Estimates for ideal, clean interfaces

R-3m PdCoO2(01-15) on R-3c Ga2O3(01-12) by ML-predicted r2SCAN+rVV10 (remark: this method failed a lab check: work of separation) -> work of separation 1.45 J/m²
tetragonal Nb5Se4(110)/hexagonal Tc(10-11) interface by ML-predicted r2SCAN+rVV10 -> work of separation 2.66 J/m²
chalcopyrite CuAlTe2(103)/trigonal MgO2H2(0001) interface by ML-predicted r2SCAN+rVV10 -> work of separation 0.25 J/m²
hexagonal InGaO3(0001)/rhombohedral CrBr3(0001) interface by ML-predicted r2SCAN+rVV10 -> work of separation 0.28 J/m²
orthorhombic Ir3Si4(100)/D03 Fe3Al(100) interface by ML-predicted r2SCAN+rVV10 -> work of separation 4.24 J/m²
hexagonal LaZn5(11-21)/bcc W(100) interface by ML-predicted r2SCAN+rVV10 -> work of separation 3.69 J/m²
tetragonal GeO2(110)/rhombohedral SrCN2(01-12) interface by ML-predicted r2SCAN+rVV10 -> work of separation 1.06 J/m²
trigonal Ti3O(0001)/hexagonal Zn(0001) interface by ML-predicted r2SCAN+rVV10 -> work of separation 3.06 J/m²
orthorhombic PtGe2(101)/L12 ScRh3(100) interface by ML-predicted r2SCAN+rVV10 -> work of separation 3.81 J/m²
tetragonal Mo2B(101)/tetragonal Ca4As2O(001) interface by ML-predicted r2SCAN+rVV10 (remark: this method failed a lab check: work of separation) -> work of separation 1.78 J/m²
α-Ga(100)/rhombohedral Bi(01-12) interface by ML-predicted r2SCAN+rVV10 -> work of separation 0.79 J/m²
hexagonal BeO(10-10)/cubic SnTe(111) interface by ML-predicted r2SCAN+rVV10 -> work of separation 0.35 J/m²
rhombohedral Bi2Te3(0001)/cubic Na2S(111) interface by ML-predicted r2SCAN+rVV10 -> work of separation 0.34 J/m²
hexagonal Co(0001)/tetragonal CuGaSe2(101) interface by ML-predicted r2SCAN+rVV10 (remark: this method failed a lab check: work of separation) -> work of separation 1.85 J/m²
rhombohedral Bi3Se4(0001)/CaCu5-type YCo5(0001) interface by ML-predicted r2SCAN+rVV10 -> work of separation 2.1 J/m²
CsCl-type TbZn(100)/cubic CaO(100) interface by ML-predicted r2SCAN+rVV10 (remark: this method failed a lab check: work of separation) -> work of separation 1.73 J/m²
hexagonal CdSe(10-10)/orthorhombic AlTaO4(010) interface by ML-predicted r2SCAN+rVV10 -> work of separation 0.58 J/m²
C49 ZrSi2(021)/hexagonal Tb(10-11) interface by ML-predicted r2SCAN+rVV10 -> work of separation 3 J/m²
cubic ThN(100)/orthorhombic Y3Ge4(001) interface by ML-predicted r2SCAN+rVV10 -> work of separation 1.59 J/m²
cubic Pd3Sn(111)/antifluorite Rh2P(110) interface by ML-predicted r2SCAN+rVV10 -> work of separation 2.71 J/m²
cubic YMg(111)/cubic ScPd3(111) interface by ML-predicted r2SCAN+rVV10 -> work of separation 3.01 J/m²
cubic LaS(100)/fcc Ag(110) interface by ML-predicted r2SCAN+rVV10 -> work of separation 1.43 J/m²
tetragonal FePt(001)/monoclinic Hf2Te(001) interface by ML-predicted r2SCAN+rVV10 -> work of separation 2.26 J/m²
hexagonal TiB2(10-12)/SiO2(001) [I-42d] interface by ML-predicted r2SCAN+rVV10 (remark: this method failed a lab check: work of separation) -> work of separation 2.52 J/m²